Estimated by a model fitted to DFT

crystal  method  W_sep [J m⁻²]
orthorhombic CaTiO3(100)/orthorhombic GdAlO3(100) interface  estimated r2SCAN+rVV10  3
cubic YNiBi(100)/4H SiC(10-10) interface  estimated r2SCAN+rVV10  2.5
orthorhombic BaAg2(112)/cubic Pb(110) interface  estimated r2SCAN+rVV10  1.3
P42/mnm TaO2(110) on P42/mnm RuO2(110)  estimated r2SCAN+rVV10  2.3